Surrogate-model predictions for known or invented materials:

ML-HSE run on RbMgAlSb2 (space group C2/m) finished: predicted energy band gap = 1.35 eV
ML-HSE run on Sc2AsSe (space group Imma) finished: predicted energy band gap = 0.00 eV
ML-HSE run on KTmZrS4 (space group Im-3) (remark: 4f levels left out) finished: predicted energy band gap = 2.33 eV
ML-HSE run on MgIn2CrF6 (space group I4/mmm) finished: predicted energy band gap = 2.43 eV
ML-G0W0 with spin-orbit coupling run on ZnTeO4 (space group Cmmm) finished: predicted energy band gap = 2.52 eV
ML-DD-r2SCANH with spin-orbit coupling run on TlCoNpS3 (space group Cmcm) finished: predicted energy band gap = 1.33 eV
ML-HSE run on Be4MnSn3O12 (space group Im-3m) finished: predicted energy band gap = 3.56 eV
ML-HSE run on LiSr2Co2N3 (space group C2/c) finished: predicted energy band gap = 1.62 eV
ML-HSE run on KCsCeCl6 (space group P-31c) finished: predicted energy band gap = 3.37 eV
ML-HSEsol run on LiZnAs (space group P4/nmm) finished: predicted energy band gap = 1.28 eV
ML-HSE run on Y7In3Ga10O30 (space group Pnma) finished: predicted energy band gap = 4.51 eV
ML-HSE run on NaYbCu2F8 (space group I422) finished: predicted energy band gap = 5.30 eV
ML-HSE run on La7InAl7AsO24 (space group P1) finished: predicted energy band gap = 4.42 eV
ML-HSE run on CaSn4Te5 (space group C2/m) finished: predicted energy band gap = 0.65 eV
ML-HSE run on C3Na3BrO2S2 (space group P2_1/c) finished: predicted energy band gap = 3.93 eV
ML-HSE run on Li3TlFe8Sn4O24 (space group I4/mmm) finished: predicted energy band gap = 0.89 eV